Q: What does ML-r2SCAN meta-GGA give for ScGa2RhO6 (P2_1/m)?
A: The hole mass is 3.6 m_e.